These calculated values have been blurred a little, so none is exact

approximate r2SCAN predicts that the Al_Mg-V_Mg pair in the -1 charge state in MgO (rock-salt) has a migration barrier (in all three dimensions) of 1.87 eV. approximate r2SCAN gives B migration by the interstitial mechanism in ZnSe (F-43m) (zinc-blende, charge +1) an energy barrier for diffusion (excluding formation) (in all three dimensions) of 0.04 eV. approximate HSE06 gives Cl migration by the interstitial mechanism in GaP (F-43m) (zinc-blende, charge +1) a kinetic barrier to long-range diffusion (in all three dimensions) of 1.42 eV. approximate HSE06 predicts that mobile interstitial O carrying total charge 0 in β-Si3N4 has a migration enthalpy (along [0 0 1]) of 0.93 eV. approximate r2SCAN predicts that Se_Si + V_Si complex carrying total charge +1 in SiC (3C, unpaired electrons: 1) has a migration barrier (in all three dimensions) of 6.14 eV. approximate r2SCAN gives As(i) with charge +5 in polar orthorhombic HfO2 a migration barrier (along [0 0 1]) of 2.59 eV. approximate r2SCAN gives N substituting O and migrating via a O vacancy [+1] in GeO2 (rutile) a diffusion barrier (in all three dimensions) of 2.63 eV.